Estimated by a model fitted to DFT

1. film of Ta(110) on Al-ended V₂AlC(0001) (211 MAX type): estimated r2SCAN+rVV10 (remark: this method has passed no lab check, and failed one on pairs that react) W_sep 4 J m-2
2. GaO₂H(100)/cubic ZrO₂(110) interface: estimated r2SCAN+rVV10 W_sep 1.33 J m-2
3. Im-3m Nb(110) on Fm-3m Ir(111): estimated r2SCAN+rVV10 W_sep 5.89 J m-2
4. V₅Si₃(100)/Na₂HgO₂(001) interface: estimated r2SCAN+rVV10 (remark: this method failed a lab check: work of separation) W_sep 3.73 J m-2
5. NbPd₃(001)/Sr₂Nb₅O₉(001) interface: estimated r2SCAN+rVV10 W_sep 1.92 J m-2
6. HfC(100)/BaMg₂As₂(0001) interface: estimated r2SCAN+rVV10 (remark: this method failed a lab check: work of separation) W_sep 0.86 J m-2
7. NdCd(110)/NaLuS₂(101̄4) interface: estimated r2SCAN+rVV10 (remark: this method failed a lab check: work of separation) W_sep 1.07 J m-2
8. Na(110) on Ta2C(01−11) (anti-CdI2 structure): estimated r2SCAN+rVV10 (remark: this method has passed no lab check, and failed one on pairs that react) W_sep 1.28 J m-2
9. Cmcm HfTe5(010) on Pnnm RuP2(010): estimated r2SCAN+rVV10 (remark: this method failed a lab check: work of separation) W_sep 0.45 J m-2
10. IrSi(011)/Pd₃B(010) interface: estimated r2SCAN+rVV10 W_sep 2.88 J m-2
11. film of Au(001) on B-ended W₂B(001) (CuAl2 type): estimated r2SCAN+rVV10 (remark: this method has passed no lab check, and failed one on pairs that react) W_sep 2.75 J m-2
12. P4/nmm LiOH(001) on R-3c LaAlO3(01-12): estimated r2SCAN+rVV10 W_sep 1.04 J m-2
13. Pt₂B(101̄0)/LiF(100) interface: estimated r2SCAN+rVV10 (remark: this method failed a lab check: work of separation) W_sep 0.52 J m-2
14. Mo(110) on B-ended ScB2(0001) (aluminium diboride structure): estimated r2SCAN+rVV10 (remark: this method has passed no lab check, and failed one on pairs that react) W_sep 6.11 J m-2
15. TmIn₃(100)/NbC(100) interface: estimated r2SCAN+rVV10 W_sep 2.17 J m-2
16. NbTe₄(110)/NbP(103) interface: estimated r2SCAN+rVV10 W_sep 0.72 J m-2